Pnnm FeAs2(001) on F-43m GaAs(111)B
functional: ML-r2SCAN+rVV10 with HSE06 band edges
valence band step from GaAs to FeAs2: -0.3 eV

P4/ncc Sr3SiO5 (100) on a F-43m CdS (100) substrate
functional: ML-r2SCAN+rVV10 with HSE06 band edges
valence band step from CdS to Sr3SiO5: -0.1 eV

Fm-3m LiBr (100) on an Imma MgB7 (011) substrate
functional: ML-r2SCAN+rVV10 with HSE06 band edges
valence band step from MgB7 to LiBr: -2.2 eV

P63mc CdS (10-10) on a Pbcn AlTaO4 (010) substrate
functional: ML-r2SCAN+rVV10 with HSE06 band edges
valence band step from AlTaO4 to CdS: 1.5 eV

I4/mmm Ba2SnO4 (001) on a F-43m BAs (110) substrate
functional: ML-r2SCAN+rVV10 with HSE06 band edges
valence band step from BAs to Ba2SnO4: -0.4 eV

Fm-3m MgS (100) on a P-3m1 PbHg2Bi2 (0001) substrate
functional: ML-r2SCAN+rVV10 with HSE06 band edges
valence band step from PbHg2Bi2 to MgS: -1.7 eV

Pnma CaTiO3 (100) on an Ia-3 Pr2O3 (100) substrate
functional: ML-r2SCAN+rVV10 with HSE06 band edges
remark: 4f levels left out
valence band step from Pr2O3 to CaTiO3: -0.8 eV

Fm-3m SrTe(100) on Pca21 ZrO2(100)
functional: ML-r2SCAN+rVV10 with HSE06 band edges
valence band step from ZrO2 to SrTe: 3.3 eV

Fm-3m SrO (100) on a C2/m Ga2O3 (100) substrate
functional: ML-r2SCAN+rVV10 with HSE06 band edges
valence band step from Ga2O3 to SrO: 1.3 eV

F-43m ZnS(100) on C2/m Ga2O3(100)
functional: ML-r2SCAN+rVV10 with HSE06 band edges
valence band step from Ga2O3 to ZnS: 2.3 eV

Fddd RuAl2(111) on Ia-3 Dy2O3(110)
functional: ML-r2SCAN+rVV10 with HSE06 band edges
remark: 4f levels left out
valence band step from Dy2O3 to RuAl2: 4.5 eV

I41/amd HfSiO4 (101) on an I-4 ZnGa2S4 (100) substrate, fit 2
functional: ML-r2SCAN+rVV10 with HSE06 band edges
valence band step from ZnGa2S4 to HfSiO4: 1.0 eV

Fm-3m Rb2O (111) on an I4/mmm Li2CN2 (101) substrate
functional: ML-r2SCAN+rVV10 with HSE06 band edges
valence band step from Li2CN2 to Rb2O: 1.7 eV

Pmn21 Cu2HgSiS4 (010) on a Pbam Ca2SnO4 (010) substrate
functional: ML-r2SCAN+rVV10 with HSE06 band edges
valence band step from Ca2SnO4 to Cu2HgSiS4: 2.0 eV

Fd-3m CoCr2O4 (100) on a Pm-3m BaZrO3 (110) substrate, fit 4
functional: ML-r2SCAN+rVV10 with HSE06 band edges
valence band step from BaZrO3 to CoCr2O4: 1.3 eV

P-4m2 Ga2AsP(100) [zincblende (110)] on Fd-3m Si(110), fit 3
functional: ML-r2SCAN+rVV10 with HSE06 band edges
valence band step from Si to Ga2AsP: -0.1 eV